{"formula": "non-crystalline SrO-SiO2-Ta2O5 (40.9 mol% SiO2 and 13.6 mol% Ta2O5, balance SrO)", "xc": "ML-HSE06", "remark": "a learned potential made the glass", "predicted gap with tail states [eV]": 5.2}
{"formula": "GaMg8P3Se4", "sg": "I-4m2, No. 119", "case": "substitutional F impurity at the Se site (FSe)", "xc": "ML-r2SCAN with HSE06 band edges", "remark": "further charges may be stable", "transition level above valence band (0/-1) [eV]": 1.5}
{"formula": "KPN2", "sg": "I-42d", "xc": "ML-r²SCAN", "energy of formation [eV/atom]": -0.8}
{"formula": "BiGaO3/PbZrO3, (001) orientation, at the in-plane lattice constant of SrTiO3", "xc": "an ML model of a dielectric-dependent hybrid with spin–orbit coupling", "remark": "this method failed a lab check", "hole barrier from the first layer into the second [eV]": 0.0}
{"formula": "Ti2NbRu", "sg": "P4/mmm", "case": "(100) surface", "xc": "ML-RPBE", "adsorption energy of C by RPBE [eV]": 0.4}
{"formula": "Cu2Nb2O7", "sg": "P-1", "xc": "ML-r2SCAN+U", "mean electron mass [m_e]": 8}
{"formula": "Ir3Tm5", "sg": "Fmm2, No. 42", "xc": "ML-r²SCAN", "shear modulus [GPa]": 31}
{"formula": "Ga3AgEu", "sg": "I4mm, No. 107", "xc": "ML-PBEsol", "phonon-limited resistivity at 300 K [μΩ cm]": 19}